Estimates from a network trained on simulations for possibly hypothetical materials.

ScGaO [P3] by ML-r²SCAN => reflectance (633 nm) 51.2 %